ML estimates for real and hypothetical materials (not simulated directly).

amorphous Ge47Ga14S39 by ML-r2SCAN+D3 (remark: a learned potential made the glass) → predicted gap without tail states 1.48 eV
Bi2TeH4C2N2O [P2_1/c] by ML-HSE06 → predicted band gap 1.57 eV
BaMgHfSe4 [Pnma], copper-on-magnesium substitution, growth conditions giving the lowest defect formation energy by ML-r2SCAN with HSE06 band edges (remark: further charges may be stable) → formation energy with Fermi level in mid gap 0.31 eV
Ba7RaCa4O12 [P312] by ML-r2SCAN (remark: without LO-TO splitting) → top optical phonon 479 cm⁻¹
monoclinic SrBi2O4(100)/cubic CeO2(110) heterostructure by ML-r2SCAN+rVV10 with HSE06 band edges → valence offset (film less substrate) 0.56 eV
half-Heusler ThNiSn(110)/rhombohedral LaAlO3(10-14) heterostructure by ML-r2SCAN+rVV10 with HSE06 band edges → valence offset (film less substrate) 3.92 eV
FeNbGe2O8 [I-4m2] by ML-HSE06 → predicted band gap 3.65 eV
tetragonal Si3Ge(112) [diamond structure (110)]/tetragonal ZrAl3(101) by ML-r2SCAN+rVV10 (remark: this method failed a lab check) → work of separation 2.63 J/m²
Tl(0001) bonded to HfSi2(101) by ML-r2SCAN+rVV10 (remark: this method failed a lab check) → work of separation 1.20 J/m²
largely disordered AlBa gate electrode on a-ZrO2, interfacial oxygen 7 nm⁻² by ML-r2SCAN (remark: a learned potential made the glass; this method failed a lab check) → effective work function 3.46 eV
Ag3CuF6 [R-3] by ML-r2SCAN → mean electron mass 11.2 electron masses
Rb4TeSe [P4/mmm] by ML-r2SCAN+rVV10 → mean lattice thermal conductivity with one isotope of each element at 300 K by the Boltzmann equation in r2SCAN 1.33 W/(m K)
Ca2PrSi4 [Immm], (123) slab by ML-r2SCAN → work function 3.47 eV
dizinc titanate [Pnma], (210) slab by ML-r2SCAN → surface energy 0.79 J/m²
zinc metal [P6_3/mmc], Ir as a dilute alloying solute by ML-r2SCAN → heat of solution from its element -0.48 eV
SrZr(PO4)2 [P-1], tantalum-on-zirconium substitution, growth conditions giving the lowest defect formation energy by ML-r2SCAN with HSE06 band edges (remark: further charges may be stable) → formation energy with Fermi level in mid gap 0.07 eV
Sc3BiSb2 [P-3m1], (01-11) slab by ML-r2SCAN → surface energy 0.71 J/m²
Ca3ZrNb3Al6Zn10 [I-4] by ML-r2SCAN → predicted band gap 0.00 eV
junction between Al0.125Ga0.875As and AlAs0.75Sb0.25 (substrate: Al0.25Ga0.75P(110)) by ML-HSE06 + SOC (remark: this method failed a lab check) → electron barrier from the first layer into the second -0.56 eV
amorphous SiO2/HfO2 with an oxide layer of 75% Sr and 25% Ho by ML-r2SCAN (remark: a learned potential made the glass; this method failed a lab check; the HfO2 is largely crystalline) → threshold shift -0.992 V
alpha-cuprous aluminum chloride, magnesium-on-copper substitution, growth conditions giving the lowest defect formation energy by ML-r2SCAN with HSE06 band edges (remark: further charges may be stable) → formation energy with Fermi level in mid gap 2.19 eV
PdMg2 [Fm-3m] by ML-r2SCAN → resistivity at 300 K 5.7 μΩ cm
HfW3C4 [Pm-3m] by ML-PBEsol → bulk modulus 354 GPa
CaZr3In2Si2O14 [P-1], (1-11) surface by ML-r2SCAN → ionization potential 6.72 eV